Surrogate-model predictions

| formula | method | remark | work of separation (WoS) [J/m²] |
|---|---|---|---|
| cubic HoRh(111)/hexagonal Ti5Si3(0001) interface | ML-estimated r²SCAN+rVV10 | - | 3.9 |
| cubic FeRh(100)/cubic Ca2Ta2O7(100) interface | ML-estimated r²SCAN+rVV10 | this method failed a lab check: work of separation | 1.5 |